{"compound": "KReO2F4", "space_group": "P-421m", "method": "ML-r2SCAN+rVV10", "distance to the next valence band [eV]": 0.000}
{"compound": "orthorhombic Sc3NiAl4", "space_group": "Pmmn", "method": "ML-r²SCAN", "daylight through a 10 nm film [%]": 24.2}
{"compound": "triclinic RbH3As4O12", "space_group": "P1", "system": "at T = 300 K", "method": "ML-r²SCAN", "tunnelling percent of conductivity": 22.0}
{"compound": "monoclinic Cs2KBAs2", "space_group": "C2/m", "method": "ML-r2SCAN+rVV10", "distance to the next conduction band [eV]": 0.34}